# Predictions of a model fitted to DFT for real and hypothetical materials (not simulated directly)

According to ML-r²SCAN, orthorhombic Al$_{2}$CoZr [#63] has a maximum local magnetic moment of 0.341 μ_B.
According to ML-r²SCAN, triclinic NiO$_{9}$V$_{5}$ [#2] has a maximum local magnetic moment of 1.52 μ_B.
According to ML-r²SCAN, triclinic Ge$_{4}$O$_{5}$Ru$_{4}$ [#2] has a maximum local magnetic moment of 0.43 μ_B.
At the ML-r2SCAN+U+rVV10 level, monoclinic Mg$_{2}$MnO$_{6}$Zr [#7] shows a maximum local magnetic moment of 2.62 μ_B.
At the ML-r²SCAN level, trigonal Fe$_{2}$O$_{5}$PrRa [#156] (remark: 4f moments left out) shows a maximum local magnetic moment of 3.57 μ_B.
At the ML-r²SCAN level, Sr2CaIrS6 [Fm-3m] shows a maximum local magnetic moment of 0.91 μ_B.
At the ML-r²SCAN level, orthorhombic Au$_{6}$Ge$_{3}$In$_{2}$Ir$_{4}$La$_{3}$ [#47] shows a maximum local magnetic moment of 0.172 μ_B.
At the ML-r²SCAN level, cubic Fe$_{3}$Li$_{2}$Mg$_{6}$Pb$_{4}$Tc [#216] shows a maximum local magnetic moment of 2.92 μ_B.